Estimated by a model fitted to DFT

compound	functional	remark	work of separation [J/m²]
HoMg (100)/LiF (100)	ML-r²SCAN+rVV10	this method failed a lab check: work of separation	0.5